# ML estimates for known or invented materials (not first-principles results)

ML-r2SCAN meta-GGA predicts that La2Y3Al5Zn5Se20 (Cm) (at 300 K) has an isotopically pure lattice thermal conductivity of 0.85 W/m-K. ML-r2SCAN meta-GGA predicts that Al2TiO5 (aluminum titanium oxide) (No. 58) has an isotope-pure κ_ph at T = 300 K, averaged over directions (BTE, r2SCAN) of 8.2 W/m-K. ML-r²SCAN+U gives Ra3FeRhO6 (radium iron rhodium oxide) (No. 65) (300 K) an isotopically pure lattice thermal conductivity of 4.2 W/m-K. ML-r²SCAN+rVV10 predicts that Na3SbOS3 (No. 161) (300 K) has an isotopically pure lattice thermal conductivity of 0.86 W/m-K. ML-r²SCAN+rVV10 gives Ba4MgBiAs3 (barium magnesium bismuth arsenide) (No. 220) (300 K) an isotopically pure lattice thermal conductivity of 1.10 W/m-K. ML-r2SCAN meta-GGA gives MgGe4O9 (No. 150) (300 K) an isotopically pure lattice thermal conductivity of 5.6 W/m-K. ML-r2SCAN meta-GGA gives Y2MgZnS5 (yttrium magnesium zinc sulfide) (No. 36) (300 K) an isotopically pure lattice thermal conductivity of 2.69 W/m-K. ML-r2SCAN meta-GGA gives Cs4Y4Zn4Te9O3 (No. 63) (temperature: 300) an isotope-pure κ_ph at T = 300 K, averaged over directions (BTE, r2SCAN) of 0.85 W/m-K.